These calculated values have been blurred a little, so none is exact.

In the case of C_{N}-C_{N} in alpha-GaN, the complex binding energy ((C_{N}-C_{N})[-] from C_{N}[-] + C_{N}[0], positive if bound) from approximate HSE06 is about 0.15 eV.
The predicted complex binding energy (Fermi level at the valence band maximum, positive if bound) for Ga_{Si}-Liᵢ in diamond cubic Si, using approximate HSE06, is about 0.33 eV.
For a system consisting of Hᵢ-Hᵢ in wurtzite BeO (P6₃mc), the approximate PBE0 complex binding energy ((Hᵢ-Hᵢ)[0] from Hᵢ[-] + Hᵢ[+], positive if bound) is 2.48 eV.
If approximate HSE06 is used for As on Si's site next to F on O's site in alpha-quartz SiO2 (P3221), the resulting complex binding energy (Fermi level at the conduction band minimum, positive if bound) is 0.7 eV.
For Al_{Hf}-Sc_{Hf} in baddeleyite-type HfO₂, the approximate r2SCAN complex binding energy ((Al_{Hf}-Sc_{Hf})[2-] from Al_{Hf}[-] + Sc_{Hf}[-], positive if bound) is about -0.45 eV.
For Y_{Ca}-Hᵢ in alpha-CaF₂ (remark: the host may rearrange around Y_Ca–H_i(-2); the host may rearrange around Y_Ca(-1)), the approximate HSE06 complex binding energy (Fermi level at the conduction band minimum, positive if bound) is 0.4 eV.
Note on Hf_{Ga}-Li_{Ga} in monoclinic Ga₂O₃: complex binding energy ((Hf_{Ga}-Li_{Ga})[0] from Hf_{Ga}[+] + Li_{Ga}[-], positive if bound) with approximate r2SCAN is about 0.7 eV.
For Nb_{Zr}-Oᵢ in baddeleyite (O₂Zr), approximate r2SCAN gives the complex binding energy ((Nb_{Zr}-Oᵢ)[-] from Nb_{Zr}[+] + Oᵢ[2-], positive if bound) as about 0.34 eV.
As for C_{Al}-C_{O} in alpha-Al₂O₃ (R3̄c) (remark: the host may rearrange around C_Al–C_O(+7); C_Al–C_O(+7) may not be converged; C_O(+6) may not be converged; a level of C_Al–C_O may be missing), the complex binding energy ((C_{Al}-C_{O})[7+] from C_{Al}[+] + C_{O}[6+], positive if bound) with approximate r2SCAN comes out at about 0.96 eV.
Based on approximate HSE06, the complex binding energy ((C_{N}-Mg_{Si})[3-] from C_{N}[-] + Mg_{Si}[2-], positive if bound) for C on N's site next to Mg on Si's site in β-Si3N4 (P63/m) (remark: C_N–Mg_Si can rearrange into a lower defect) is estimated at -2.37 eV.
For the complex binding energy ((Si_{Ga}-V_{Ga})[0] from Si_{Ga}[+] + V_{Ga}[-], positive if bound) of Si_{Ga}-V_{Ga} in zincblende AsGa (remark: v_Ga can rearrange into a lower defect), approximate r2SCAN yields about 0.6 eV.
